All values below are estimates from a machine-learned model of what the named method would give, not calculations or measurements. Some random noise has been added.

For the 1NN complex of an extra S atom between lattice sites with the Li interstitial in SiGe, ordered as zinc blende (the real alloy is random), ML-HSE06 gives the pair binding strength (energy by which the neutral pair lies below its separate neutral constituents) as 0.8 eV.
Applied to substitutional vanadium on the Si site paired with the Ga-on-Ge substitution at nearest-neighbour distance in SiGe, ML-HSE06 gives the pairing energy (isolated neutral defects minus neutral pair, positive if bound) as 0.96 eV.
Property: defect-defect binding energy; system: an empty Ge lattice site directly beside the Ca_Si substitutional defect in SiGe, ordered as zinc blende (the real alloy is random) (remark: all defects neutral); ML-HSE06 value: 2.9 eV.
Checked the ML-HSE06 binding energy (neutral pair relative to its separate neutral parts, positive if bound) for the nearest-neighbour configuration of Ag at an interstitial site and substitutional C on the Si site in SiGe and got 0.09 eV.
Going by ML-HSE06, the defect-defect binding energy for substitutional Zr on the Ge site immediately neighbouring the Sb_Ge substitutional defect in germanium (remark: all defects neutral) should be 1.11 eV.
For the nearest-neighbour pair of a single Pt atom replacing Ge and Pd on the Ge sublattice in Ge, ML-HSE06 gives the binding energy (neutral pair relative to its separate neutral parts, positive if bound) as about 0.60 eV.
Checked the ML-HSE06 pair binding strength (energy by which the neutral pair lies below its separate neutral constituents) for a defect pair in Ge with the Re-on-Ge substitution next to the Cl_i defect and got 1.0 eV.
For a system consisting of an extra Mo atom between lattice sites added to a dopant-vacancy complex of composition B3V in Ge (remark: all defects neutral), the ML-HSE06 binding energy of the added interstitial is about 4.3 eV.
In this work, the defect-defect binding energy for Ga occupying one Si site next to Pd at a site normally held by Si in SiGe (remark: all defects neutral) at the ML-HSE06 level is 0.3 eV.
For the Pt-on-Ge substitution in the first coordination shell of an interstitial Ni atom in SiGe (remark: all defects neutral), the ML-HSE06 pair binding energy is 1.4 eV.
The short answer is that the ML-HSE06 pair binding energy (neutral charge states, negative if unbound) for N at a site normally held by Ge next to Be on a host lattice site in Ge (Fd-3m) is about 1.3 eV.
If ML-HSE06 is used for the H-on-Ge substitution and a single vanadium atom replacing Ge on neighbouring sites in Ge (Fd-3m), the resulting pair dissociation energy (energy needed to split the neutral pair into isolated neutral defects) is 1.9 eV.
Applied to the O interstitial with Ba at a site normally held by Ge as its nearest neighbour in SiGe, ML-HSE06 gives the neutral-pair binding energy (positive when the pair is more stable than its separate neutral parts) as about 2.2 eV.
If you need the defect-defect binding energy for a complex of the Ca-on-Ge substitution and the C interstitial at nearest-neighbour separation in SiGe, ordered as zinc blende (the real alloy is random) (remark: all defects neutral), ML-HSE06 gives 1.3 eV.
The ML-HSE06 sequential binding energy (energy with which the preformed neutral cluster holds one further neutral interstitial) for the defect in silicon made by adding the Li_i defect to a vacancy whose nearest neighbours include two Al is 1.06 eV.
Note on the first-neighbour pair formed by the Au-on-Ge substitution and the C-on-Si substitution in SiGe, ordered as zinc blende (the real alloy is random): binding energy (separated minus paired, all defects neutral) with ML-HSE06 is about -0.11 eV.
